The (1 1 0) facet of tetragonal Nd4ThSbTe4 in I4/m was studied in ML-r²SCAN+rVV10, where its work function equals 2.9 eV.